# Properties predicted by machine learning for real and hypothetical materials (not calculations)

ML-r²SCAN run on rhodium triarsenide (RhAs3) (R-3m), (10-11) surface finished: surface energy σ = 0.92 J/m^2
ML-r²SCAN run on Sr2Fe2(B2O5)(BO3)2(010) surface (P-1) finished: surface energy σ = 0.66 J/m^2
ML-r²SCAN run on CrRe3C2(0001) surface (P3m1) finished: surface energy σ = 3.49 J/m^2
ML-r²SCAN run on Tl2CBr4 (P21/m), (010) surface finished: surface energy σ = 0.09 J/m^2
ML-r²SCAN run on Mn2Pd3Pb (P4/nmm), (001) surface finished: surface energy σ = 0.52 J/m^2
ML-r²SCAN run on NaLiNpS3(001) surface (P2_1/m) finished: surface energy σ = 0.35 J/m^2
ML-r²SCAN run on CuSi3(061) surface (Cmmm) finished: surface energy σ = 0.96 J/m^2
ML-r²SCAN run on SrBi2Al2O7(101) surface (I4/mmm) finished: surface energy σ = 0.88 J/m^2
ML-r²SCAN run on HoSnHg2(100) surface (Fm-3m) finished: surface energy σ = 0.68 J/m^2
ML-r²SCAN run on Cu4V (I4/m), (001) surface finished: surface energy σ = 1.89 J/m^2
ML-r²SCAN run on LaAuGa2(102) surface (Pmc2_1) finished: surface energy σ = 1.00 J/m^2
ML-GGA-PBEsol run on ScTh2Mg(100) surface (I4/mmm) finished: surface energy σ = 1.16 J/m^2
ML-r²SCAN run on YAu3Ga2 (Pnma), (111) surface finished: surface energy σ = 1.01 J/m^2
ML-r²SCAN+rVV10 run on La3Pd4Ga7 (C2/m), (10-1) surface finished: surface energy σ = 1.26 J/m^2
ML-r²SCAN+rVV10 run on Ge3Se4(100) surface (P2_12_12_1) finished: surface energy σ = 0.24 J/m^2
ML-r²SCAN run on Hf4NiSi4(20-1) surface (C2/m) finished: surface energy σ = 2.02 J/m^2
ML-r²SCAN+rVV10 run on CaSn4O2N3(10-17) surface (R-3m) finished: surface energy σ = 0.76 J/m^2
ML-r²SCAN run on Lu2Fe3Si5 (P4/mnc), (001) surface finished: surface energy σ = 1.94 J/m^2
ML-r²SCAN run on BeInGaO4(410) surface (Pnma) finished: surface energy σ = 1.47 J/m^2
ML-r²SCAN+rVV10 run on ThSiSe(110) surface (I4/mmm) finished: surface energy σ = 1.14 J/m^2
ML-r²SCAN run on La2Rh3AuSb4(001) surface (P-4m2) finished: surface energy σ = 1.00 J/m^2
ML-r²SCAN run on Ba2SnGeSb4S12(011) surface (P-1) finished: surface energy σ = 0.22 J/m^2
ML-r²SCAN+U run on Ni2FeRhO6(11-20) surface (R3) finished: surface energy σ = 1.55 J/m^2
ML-r²SCAN run on Ac2AlP3(101) surface (Pnma) finished: surface energy σ = 0.80 J/m^2